# Learned estimates of DFT results for known or invented materials (not first-principles results)

BaSr2InO4F (space group I4/mcm), V_O center
functional: ML-DD-RSH-CAM
remark: further charges may be stable
trap level Et − Ev (+/0): 3.64 eV

BaSe2 (barium diselenide) (space group C2/c), F_Se center
functional: ML-hybrid DFT (HSE06)
remark: further charges may be stable
trap level Et − Ev (+/0): 0.48 eV

ordered CdTe0.75Se0.25 (space group P-43m), Y_Cd center
functional: ML-hybrid DFT (HSE06)
remark: further charges may be stable
trap level Et − Ev (+/0): 1.44 eV

VSi2P4 (space group R3m), O_P center
functional: ML-r2SCAN with HSE06 band edges
remark: further charges may be stable
trap level Et − Ev (+/0): 0.49 eV

BaY2Si2O7F2 (space group P-1), Zr on Y's site
functional: ML-DD-RSH-CAM
remark: further charges may be stable
trap level Et − Ev (+/0): 6.50 eV

WN2 (tungsten dinitride) (space group Fd-3m), S_N center
functional: ML-hybrid DFT (HSE06)
remark: further charges may be stable
trap level Et − Ev (+/0): 1.36 eV

LiPSe2 (space group Pnma), Mg_Li center
functional: ML-r2SCAN+rVV10 with HSE06 band edges
remark: further charges may be stable
trap level Et − Ev (+/0): 1.39 eV

ordered GaAs0.5P0.5 (space group R3m), Ca_Ga center
functional: ML-hybrid DFT (HSE06)
remark: further charges may be stable
trap level Et − Ev (+/0): 0.01 eV